Machine-learning estimates (not first-principles results):

ML-r2SCAN+rVV10 run on BeO (beryllia) (Pmn2₁, #31), (010) surface finished: ionization potential (IP) = 7.48 eV
ML-r²SCAN run on Tl₂BiAuSe₂S (100) surface (P4nc, #104) finished: ionization potential (IP) = 4.69 eV
ML-r²SCAN run on Zr₃MoN₆ (100) surface (Cmc2₁, #36) finished: ionization potential (IP) = 5.10 eV
ML-r²SCAN run on ordered In₀.₅Ga₀.₅P (010) surface (Cmcm, #63) finished: ionization potential (IP) = 5.33 eV
ML-r²SCAN run on Cs₃ScV₂O₈ (001) surface (P2₁, #4) finished: ionization potential (IP) = 5.34 eV
ML-r²SCAN run on In₂Ti₃N₆ (101̄) surface (C2/m, #12) finished: ionization potential (IP) = 4.86 eV
ML-r²SCAN run on Ba₂SiO₄ (barium orthosilicate) (Pnma, #62), (101) surface finished: ionization potential (IP) = 4.34 eV
ML-r2SCAN+rVV10 run on SrCu₂O₂ (111) surface (C2/c, #15) finished: ionization potential (IP) = 4.00 eV